{"compound": "La2VIn2SiGe6", "space_group": "P4/mmm", "system": "(210) surface", "method": "an ML model of the study of adsorption in HSE06+D4 (starting from r2SCAN+rVV10's structures)", "adsorption energy of CO by HSE06+D4 [eV]": -1.2}
{"compound": "HgPSe3 homobilayer", "method": "ML-r2SCAN+rVV10", "remark": "this method failed a lab check", "work of separation [J/m²]": 0.27}
{"compound": "junction between PbTi0.75Hf0.25O3 and Sr0.5Pb0.5Hf0.25Ti0.75O3, pseudomorphic on CaSn0.25Ti0.75O3(001)", "method": "an ML model of a dielectric-dependent hybrid with spin–orbit coupling", "remark": "this method failed a lab check", "hole barrier from the first layer into the second [eV]": 0.0}
{"compound": "Mg2ZnAs2", "space_group": "No. 156", "system": "missing arsenic atom", "method": "ML-DD-RSH-CAM", "remark": "further charges may be stable", "transition level above valence band (+1/0) [eV]": 1.1}
{"compound": "Ba2Sr3O5", "space_group": "No. 71", "system": "(100)-oriented surface, from the bulk band edges", "method": "ML-HSE06", "ionization potential [eV]": 4.0}
{"compound": "K5AgSb2", "space_group": "No. 166", "method": "ML-r2SCAN and r2SCAN+rVV10", "electronic permittivity": 5.8}
{"compound": "1L-MoS2 supported on RhTe2", "method": "ML-r2SCAN+rVV10 with HSE06 band edges", "remark": "this method failed a lab check", "electron barrier [eV]": 0.8}
{"compound": "HfNCl homobilayer", "method": "ML-r2SCAN+rVV10", "remark": "this method failed a lab check", "work of separation [J/m²]": 0.25}